Estimated by a model fitted to DFT

Calculations on Y on Hf's site next to Zr on Si's site in HfSiO4 (I41/amd) with ML-estimated HSE06 (remark: shallow levels aren't counted) yield a (0/−1) level relative to the valence band maximum of 0.59 eV. With surrogate HSE06, we obtain for the (B<sub>Hf</sub> + V<sub>O</sub>) complex in monoclinic hafnium(IV) oxide a pairing energy for E<sub>F</sub> at the CBM (positive means attraction) of 0.66 eV. With surrogate HSE06, we obtain for the (Mo<sub>In</sub> + Sb<sub>In</sub>) complex in bixbyite diindium trioxide (remark: shallow levels aren't counted) a (+3/+2) level's depth below the conduction band minimum of 0.21 eV. With estimated HSE06, we obtain for the (Al<sub>Ti</sub> + Cu<sub>i</sub>) complex in anatase (titanium(IV) oxide) (remark: shallow levels aren't counted) a (+2/+1) level relative to the valence band maximum of 0.73 eV. Calculations on interstitial Zn diffusion in cubic carbon (Fd-3m, cubic) (diamond-cubic, 2+ charge state) with estimated HSE06 yield a migration barrier of 1.29 eV. With surrogate HSE06, we obtain for the (Zn<sub>C</sub> + N<sub>i</sub>) complex in 4H-carborundum a pairing energy for Zn<sub>C</sub><sup>×</sup> + N<sub>i</sub><sup>•</sup> -> (Zn<sub>C</sub>–N<sub>i</sub>)<sup>•</sup> (positive means attraction) of 1.96 eV. With ML-estimated HSE06, we obtain for a B atom occupying a Zn lattice site adjacent to an O vacancy in ZnO a pairing energy for B<sub>Zn</sub><sup>•</sup> + V<sub>O</sub><sup>×</sup> -> (B<sub>Zn</sub>–V<sub>O</sub>)<sup>•</sup> (positive means attraction) of -0.21 eV. With ML-HSE06, we obtain for Y on Si's site next to interstitial Be in alpha-quartz SiO2 (P3221) (remark: shallow levels aren't counted) a (+2/+1) level relative to the valence band maximum of 0.1 eV. Calculations on the (Ga<sub>Al</sub> + Nb<sub>Al</sub>) complex in sapphire (aluminum(III) oxide) with estimated HSE06 (remark: shallow levels aren't counted) yield a (−1/−2) level relative to the valence band maximum of 7.33 eV. Calculations on the (B<sub>Mg</sub> + N<sub>i</sub>) complex in rock salt magnesium monoxide with ML-predicted HSE06 (remark: shallow levels aren't counted) yield a (−1/−2) level relative to the valence band maximum of 6.19 eV. With ML-predicted HSE06, we obtain for the (Nb<sub>Ga</sub> + Se<sub>As</sub>) complex in zinc blende gallium monoarsenide (F-43m, cubic) a pairing energy for E<sub>F</sub> at the VBM (positive means attraction) of -0.67 eV. Calculations on the (C<sub>Si</sub> + Be<sub>i</sub>) complex in diamond cubic elemental silicon (Fd-3m, cubic) with estimated HSE06 yield a pairing energy for C<sub>Si</sub><sup>×</sup> + Be<sub>i</sub><sup>••</sup> -> (C<sub>Si</sub>–Be<sub>i</sub>)<sup>••</sup> (positive means attraction) of -0.11 eV. With ML-HSE06, we obtain for the (La<sub>Ga</sub> + Mn<sub>i</sub>) complex in hexagonal gallium mononitride a pairing energy for E<sub>F</sub> at the CBM (positive means attraction) of 0.23 eV. With ML-predicted HSE06, we obtain for C on Ge's site next to Cl on Ge's site in diamond-cubic Ge (Fd-3m) a pairing energy for C<sub>Ge</sub><sup>×</sup> + Cl<sub>Ge</sub><sup>••</sup> -> (C<sub>Ge</sub>–Cl<sub>Ge</sub>)<sup>••</sup> (positive means attraction) of 0.72 eV. Calculations on interstitial W diffusion in cubic aluminium arsenide (F-43m, cubic) (zinc-blende, 2+ charge state) with surrogate r2SCAN yield a migration barrier of 1.42 eV. With surrogate HSE06, we obtain for the (Ga<sub>O</sub> + Mg<sub>Sc</sub>) complex in C-type scandium sesquioxide (remark: shallow levels aren't counted) a (+2/0) level's depth below the conduction band minimum of 2.52 eV.